According to ML-HSE06 on a learned potential's paths, Sr diffusion via vacancies in Sr4EuO(BO3)3 (space group Cm) (ion charge: 2, path: the easiest) has a migration energy barrier of 0.82 eV.